Values estimated by a neural network for real and hypothetical materials (not simulated directly)

When ZrCr2 on ZnSe(001) is calculated with ML-r2SCAN with HSE06 band edges (remark: this method failed a lab check), the electron barrier is 0.98 eV.
When orthorhombic Ca3Pt2Ge9 [Immm, No. 71] is calculated with ML-r2SCAN, the plasma frequency is 3.59 eV.
We ran ML-r2SCAN on monoclinic Rb2HoInMo2O10 [P2_1, No. 4] and found that its static dielectric constant is 9.1.
We ran ML-r2SCAN+rVV10 with HSE06 band edges on Cu (110) on top of SiO2 (101) (I-42d) (remark: this method failed a lab check) and found that its electron barrier is 3.34 eV.
When a (0001) slab of hexagonal MgBeTe2 [P6_3/mmc, No. 194] (from the bulk band edges) is calculated with ML-r2SCAN+rVV10, the ionization potential is 5.31 eV.
When amorphous tellurium-selenium (23 at.% Te and 77 at.% Se) is calculated with ML-r2SCAN+rVV10 (remark: a learned potential made the glass), the density is 4.67 g/cm³.
When the (021) surface of La2GeP [Cmcm] is calculated with ML-r2SCAN, the adsorption energy of S by r2SCAN is -2.83 eV.
We ran an ML model of the study of a defect (r2SCAN, against HSE06's band edges) on a Mg interstitial in tetragonal ZnAl2GeN4 [I-42m, No. 121] (remark: further charges may be stable) and found that its defect's formation energy in mid-gap, under the growth that favours it is 4.48 eV.
We ran ML-r2SCAN+rVV10 with HSE06 band edges on Se-site Au in monoclinic Tl3BSe3 [P2_1/m, No. 11] (remark: further charges may be stable) and found that its transition level above valence band (+1/0) is 0.63 eV.
When monoclinic CsTi3O(PO4)(P2O7)2 [Cm, No. 8] is calculated with ML-r2SCAN, the static dielectric constant is 11.7.
When tetragonal CaNi2F6 [P4_2/mnm, No. 136] (at 300 K) is calculated with ML-r2SCAN+U, the isotopically pure lattice thermal conductivity is 6.5 W/(m K).
When a (12-31) slab of hexagonal Hf2Ni12Si7 [P-6, No. 174] is calculated with ML-r2SCAN, the adsorption energy of F by r2SCAN is -1.99 eV.